ML-r2SCAN and r2SCAN+rVV10 predicts that RaAl2Ni2S6 (C2/m) has an ion-clamped dielectric constant of 6.50. ML-r2SCAN+rVV10 predicts that bilayer Nb3SiS6 (remark: this method failed a lab check) has a work of separation of 0.365 J m⁻². an ML model of a learned potential predicts that amorphous Nb39Si33Se28 (at.%) has a dens. of 4.32 g/cm^3. ML-r²SCAN predicts that the Er-Ir-Pt compound ErIr3Pt2 (P-62m, no. 189) (remark: 4f levels left out) has a predicted band gap of 0.00 eV.